compound	space group	system	method	remark	(+/0) level relative to the valence band maximum [eV]
Sn$_2$ZnBeAs$_4$	#82	iron on the beryllium site ($\mathrm{Fe_{Be}}$)	ML-DD-RSH-CAM	further charges may be stable	0.23
Ba$_3$Br$_4$I$_2$	#15	oxygen on the iodine site ($\mathrm{O_{I}}$)	ML-r2SCAN+rVV10 with HSE06 band edges	further charges may be stable	1.29
Rb2UB2O7	C2/c	interstitial B	ML-DFT-HSE06	further charges may be stable	2.86
Zn2SnSe4	I-42m	interstitial H	ML-r2SCAN with HSE06 band edges	further charges may be stable	1.61
Li$_2$NaKCs$_2$O$_3$	#2	cesium self-interstitial ($\mathrm{Cs_{i}}$)	ML-DFT-HSE06	further charges may be stable	3.53
ordered ZnSe$_{0.8}$S$_{0.2}$	#160	aluminum on the zinc site ($\mathrm{Al_{Zn}}$)	ML-r2SCAN with HSE06 band edges	further charges may be stable	2.43
V$_2$O$_{11}$Se$_2$	#15	fluorine on the oxygen site ($\mathrm{F_{O}}$)	ML-DFT-HSE06	further charges may be stable	2.02
BaMnS2	Pnma	Zr on Mn's site	ML-DD-RSH-CAM	further charges may be stable	2.92
ZrCa$_2$O$_4$	#55	tantalum on the zirconium site ($\mathrm{Ta_{Zr}}$)	ML-r2SCAN with HSE06 band edges	further charges may be stable	4.49
HfTm$_2$S$_5$	#62	fluorine on the sulfur site ($\mathrm{F_{S}}$)	ML-DFT-HSE06	further charges may be stable; 4f levels left out	2.12
ordered MgSe$_{0.8}$S$_{0.2}$	#71	aluminum on the magnesium site ($\mathrm{Al_{Mg}}$)	ML-DFT-HSE06	further charges may be stable	2.61
TiZrPb$_2$O$_6$	#160	fluorine on the oxygen site ($\mathrm{F_{O}}$)	ML-r2SCAN with HSE06 band edges	further charges may be stable	3.20
MgSb$_2$O$_4$	#135	aluminum on the magnesium site ($\mathrm{Al_{Mg}}$)	ML-DFT-HSE06	further charges may be stable	3.32
ZrRbF$_5$	#64	rubidium self-interstitial ($\mathrm{Rb_{i}}$)	ML-DFT-HSE06	further charges may be stable	7.56
BaSe	#225	thulium on the barium site ($\mathrm{Tm_{Ba}}$)	ML-DFT-HSE06	further charges may be stable; 4f levels left out	2.82
CaLiAs	#129	carbon on the arsenic site ($\mathrm{C_{As}}$)	ML-r2SCAN with HSE06 band edges	further charges may be stable	0.11